Machine-learning estimates for known or invented materials (not simulated directly):

Formula & Space group & Method & Predicted band gap [eV] \\
\hline
Re2WTe6 & C2/m & ML-HSE06 & 0.80 \\
Cd4MnTeSe4 & C2 & ML-r2SCAN+rVV10 & 1.14 \\